Machine-learning estimates, not calculations

compound & functional & remark & result \\
\hline
Na(110) on SrO-ended SrTiO3(001) (cubic perovskite structure) & estimated r²SCAN+rVV10 & this method failed a lab check: a work of adhesion's change between two substrates & separation work 0.41 J/m^2 \\
ruthenium diboride (001) on a Ba$_{3}$P$_{2}$O$_{8}$(0001) substrate & estimated r²SCAN+rVV10 & this method failed a lab check: work of separation & ideal work of separation (W$_{sep}$) 1.36 J/m^2 \\
platinum silicide (100) on a Nb$_{3}$B$_{4}$(001) substrate & estimated r²SCAN+rVV10 & - & ideal work of separation (W$_{sep}$) 4.07 J/m^2 \\
lanthanum fluorosulfide (001) on a potassium telluride (111) substrate & estimated r²SCAN+rVV10 & - & ideal work of separation (W$_{sep}$) 0.21 J/m^2 \\
PdCoO$_{2}$(0001) on a HfRu(111) substrate & estimated r²SCAN+rVV10 & - & ideal work of separation (W$_{sep}$) 4.89 J/m^2 \\
Ti$_{3}$B$_{4}$(001) on a Mo$_{3}$Te$_{4}$(10-11) substrate & estimated r²SCAN+rVV10 & - & ideal work of separation (W$_{sep}$) 2.24 J/m^2 \\
V$_{3}$B$_{2}$(110) on a tetragonal barium titanate (210) substrate & estimated r²SCAN+rVV10 & this method failed a lab check: work of separation & ideal work of separation (W$_{sep}$) 2.73 J/m^2 \\
VRh$_{3}$(100) on a niobium diboride (0001) substrate & estimated r²SCAN+rVV10 & - & ideal work of separation (W$_{sep}$) 6 J/m^2 \\
PrMg$_{2}$(111) on a cubic gallium nitride (111)A substrate & estimated r²SCAN+rVV10 & this method failed a lab check: work of separation & ideal work of separation (W$_{sep}$) 3.5 J/m^2 \\
palladium(100) on a silicon(110) substrate & estimated r²SCAN+rVV10 & this method failed a lab check: work of separation & ideal work of separation (W$_{sep}$) 4.7 J/m^2 \\
calcium(001) on yttrium monosilicide (010) & estimated r²SCAN+rVV10 & this method has passed no lab check, and failed one on pairs that react & separation work 1.2 J/m^2 \\
Co$_{2}$MnSi(111) on a TmTl(111) substrate & estimated r²SCAN+rVV10 & - & ideal work of separation (W$_{sep}$) 3.25 J/m^2 \\
F-43m CdS(100) on R-3m CuFeO2(01-12) & estimated r²SCAN+rVV10 & - & ideal work of separation (W$_{sep}$) 0.77 J/m^2 \\
tantalum carbide (100) on a ditungsten boride (101) substrate & estimated r²SCAN+rVV10 & - & ideal work of separation (W$_{sep}$) 3.71 J/m^2 \\
strontium(001) on zirconium carbide (110) & estimated r²SCAN+rVV10 & this method has passed no lab check, and failed one on pairs that react & separation work 2.16 J/m^2 \\
PtSn(10-10) on a Pt$_{3}$Si(10-1) substrate & estimated r²SCAN+rVV10 & - & ideal work of separation (W$_{sep}$) 2.64 J/m^2 \\